Estimated by a model fitted to DFT

| Formula | Theory | Remark | Work of separation [J/m²] |
|---|---|---|---|
| R-3m Sr2NBr(10-14) on I41/amd CaCrO4(100) | estimated r²SCAN+rVV10 | - | 0.7 |
| film of P6/mmm LaCu2(10-10) on R-3m NaYS2(0001) | estimated r²SCAN+rVV10 | this method failed a lab check: work of separation | 0.9 |
| film of Im-3m Na(110) on R-3c Al2O3(0001) | estimated r²SCAN+rVV10 | this method failed a lab check: work of separation | 1.3 |
| Fe(110) on Sc-ended ScB2(0001) (aluminium diboride structure) | estimated r²SCAN+rVV10 | this method has passed no lab check, and failed one on pairs that react | 3.9 |
| film of P212121 Ag2GeO3(011) on Immm Na2PtO2(011) | estimated r²SCAN+rVV10 | - | 1.3 |
| Pm-3m TiIr3(111) on Fm-3m ScSe(100) | estimated r²SCAN+rVV10 | - | 2.5 |
| NiSi(111) with a Ca(001) overlayer | estimated r²SCAN+rVV10 | this method has passed no lab check, and failed one on pairs that react | 2.4 |
| film of I4/mmm NbPd3(001) on P4mm BaTiO3(100) | estimated r²SCAN+rVV10 | this method failed a lab check: work of separation | 2.9 |